These calculated values have been blurred a little, so none is exact.

The approximate r2SCAN+rVV10 functional places the work of separation for the Fe(110)/ZrO2(−111) (baddeleyite type) interface (remark: this method failed a lab check: a work of adhesion's change between two substrates) at 1.94 J m-2.
For the work of separation of a tetragonal MoO2(100)/Fe3Si(110) stack, approximate r2SCAN+rVV10 yields 2.11 J m-2.
Here the work of separation for the Pt3Sn(111)/sinoite-type Si2N2O(010) interface (remark: this method failed its lab check) is given by approximate r2SCAN+rVV10 as about 2.0 J m-2.
The approximate r2SCAN+rVV10 number for the work of separation of P6/mmm LaCu2(10-11) on Pnnm FeAs2(010) (remark: this method failed a lab check: work of separation) is about 1.9 J m-2.
The work of separation that approximate r2SCAN+rVV10 assigns to I4/mmm In(101) on P-4m2 InGaAs2(112) [zincblende (110)] (remark: this method failed a lab check: work of separation) is 0.71 J m-2.
For the work of separation of the Pt(001)/ThH2-type Pt2Si(112) interface, approximate r2SCAN+rVV10 yields about 3.5 J m-2.
Within the approximate r2SCAN+rVV10 approximation, the work of separation for a NbRu(101)/KLaO2(10-14) stack (remark: this method failed a lab check: work of separation) takes the value about 1.35 J m-2.
When the TiN(001)/B-terminated aluminium diboride-type TiB2(0001) interface is treated with approximate r2SCAN+rVV10, the work of separation is about 3.12 J m-2.
The short answer is that the approximate r2SCAN+rVV10 work of separation for the Co(0001)/Ga2O3(0001) (corundum type) interface (remark: this method failed a lab check: a work of adhesion's change between two substrates) is 1.5 J m-2.
Based on approximate r2SCAN+rVV10, the work of separation for an YZn(110)/HfTe3(001) stack is estimated at 2.0 J m-2.
In the approximate r2SCAN+rVV10 description of a CeO2(110)/Si3Ge(112) [diamond structure (110)] stack, the work of separation is about 2.46 J m-2.
Here the work of separation for Pnnm InS(010) on P42/nmc Zn3P2(101) is given by approximate r2SCAN+rVV10 as about 1.3 J m-2.
We consider a Hf3Si2(111)/RuP2(001) stack (remark: this method failed a lab check: work of separation), for which the approximate r2SCAN+rVV10 work of separation is about 3.77 J m-2.
Note that the approximate r2SCAN+rVV10 work of separation for Fm-3m TiN(100) on Fm-3m CaF2(110) (remark: this method failed a lab check: work of separation) is 0.70 J m-2.
